# Values estimated by a neural network

According to ML-DFT-r2SCAN, NiPt3P8 (R-3) has a hole eff. mass of 0.270 m0. At the ML-r2SCAN+U level, Co2S3MgTa6O24 (No. 1) shows a hole eff. mass of 10.4 m0. According to ML-r2SCAN+rVV10, CaN2F2 (C2/m) has a hole eff. mass of 12.4 m0. According to ML-DFT-r2SCAN, GaAsSe (No. 55) has a hole eff. mass of 0.73 m0. At the ML-r2SCAN+U level, strontium nickel tungstate (No. 225) shows a hole eff. mass of 2.26 m0. At the ML-r2SCAN+rVV10 level, Ta6Y3S3Br7Cl14 (No. 2) shows a hole eff. mass of 7.9 m0. At the ML-DFT-r2SCAN level, P2H24C15SN6O10 (No. 1) shows a hole eff. mass of 12.6 m0. At the ML-r2SCAN+rVV10 level, niobium(V) oxytriiodide (No. 5) shows a hole eff. mass of 1.17 m0. At the ML-r2SCAN+rVV10 level, OsBr2Cl6 (No. 167) shows a hole eff. mass of 3.4 m0. According to ML-r2SCAN+U+rVV10, Ag2Mn3Br8 (C2) has a hole eff. mass of 2.52 m0. At the ML-r2SCAN+U level, NiRa2F6 (No. 139) shows a hole eff. mass of 13.6 m0. At the ML-DFT-r2SCAN level, barium hexafluoroiridate(IV) (No. 173) shows a hole eff. mass of 21.5 m0. At the ML-r2SCAN+rVV10 level, C7H7CeN2O8 (No. 53) shows a hole eff. mass of 24.1 m0. At the ML-r2SCAN+U+rVV10 level, Mn3MgF8 (No. 166) shows a hole eff. mass of 10.3 m0. At the ML-r2SCAN+rVV10 level, YLaI6Cl (No. 155) shows a hole eff. mass of 3.4 m0. According to ML-r2SCAN+rVV10, C2H7N4O5PZn (No. 14) has a hole eff. mass of 8.1 m0.